Surrogate-model predictions for known or invented materials

ML-HSE06 gives CaCdSiSe4 (Ama2) a formation energy per atom of -1.06 eV atom⁻¹.

ML-HSE06 on a learned potential's paths predicts that vacancy-mediated palladium self-diffusion in Pd3Sb2S8 (P-3m1) (ion charge: 2, path: the easiest) has a migration energy barrier of 1.42 eV.

ML-HSE06 gives AgVNO5 (C2/m) an ε_∞ of 4.34.

ML-r2SCAN with HSE06 band edges predicts that a fluorine-on-oxygen substitution in GeSiO4 (P3_121) (remark: further charges may be stable) has a donor level (+1/0) above E_v of 4.32 eV.

ML-r2SCAN+rVV10 gives the (130) surface of Ti2MgN (Cmcm) a γ_surf of 1.78 J/m^2.

ML-r2SCAN+rVV10 with HSE06 band edges predicts that WSi2N4 monolayer/Ca2N (remark: this method failed a lab check) has an n-type Schottky barrier of 0.20 eV.

ML-r2SCAN+U gives Ba10Cu5Mo3W2O30 (P-1) an effective mass of electrons of 6.5 m₀.

ML-r2SCAN predicts that Ga12SnPRu2Rh2 (F-43m) has a modulus of rigidity (G) of 41.6 GPa.

ML-RPBE gives a (102)-oriented surface of Ba-Ca-Zn compound BaCaZn (P4/nmm) a ΔE_N (RPBE) of -0.97 eV.

ML-r2SCAN+rVV10 predicts that HgMg3Se4 (mercury magnesium selenide) (I-42m) has a mean κ_lat at room temperature with no phonon–isotope scattering (r2SCAN phonon BTE) of 2.51 W/m·K.

ML-DD-RSH-CAM predicts that a sodium-on-zinc substitution in CdZnTe2 (cadmium zinc telluride) (R3m) (remark: further charges may be stable) has an acceptor level (0/-1) above E_v of 0.05 eV.

ML-HSE06 gives a (311)-oriented surface of AgY2O4 (silver yttrium oxide) (Fd-3m) (from the bulk band edges) an E_vac − E_VBM of 5.54 eV.

ML-r2SCAN+rVV10 gives monolayer MoSi2N4 on PdTe2 an unrelaxed W_sep of 0.27 J/m^2.

ML-r2SCAN+rVV10 gives melt-quenched amorphous 90La2O3-10P2O5 (mol%) (remark: a learned potential made the glass) a density of 5.99 g/cm3.

ML-HSE06 + SOC gives the InGaAs (In content 12.5%)/InAlAs (In content 12.5%) heterojunction, pseudomorphic on InP(001) (remark: this method failed a lab check) a valence band offset E_v(first layer) − E_v(second layer) of 0.49 eV.

ML-HSE06 + SOC predicts that the AlGaSb (Al content 18.75%)/In0.4375Ga0.5625As0.3125Sb0.6875 heterojunction, pseudomorphic on InAs(110) (remark: this method failed a lab check) has a valence band offset E_v(first layer) − E_v(second layer) of 0.01 eV.